Surrogate-model predictions

compound  system  theory  remark  result
α-Al2O3  substitutional Nb on the Al sublattice beside As replacing an Al atom  estimated HSE06  shallow levels aren't counted  ε(-1/-2) above the valence band maximum 6.11 eV
A-La2O3  nearest-neighbour pair of Mg on the La sublattice and B on the La sublattice  estimated HSE06  shallow levels aren't counted  transition level above valence band (+1/-1) 1 eV
2H-WSe2  complex of O substituting for Se and Ti on the W site  ML-HSE06  shallow levels aren't counted  -1/-2 level relative to the VBM 0.73 eV
3C-SiC  substitutional germanium on the silicon sublattice next to a Zn_Si substitution  ML-HSE06  shallow levels aren't counted  ε(-1/-2) referenced to the valence band edge 1.14 eV